Surrogate-model predictions

Task: estimate the ML-HSE06 result for the N–Ga complex (N_P–Ga_P) in indium phosphide (InP) (remark: shallow levels aren't counted).
Answer: (4+/2+) thermodynamic transition level above the valence band edge 0.03 eV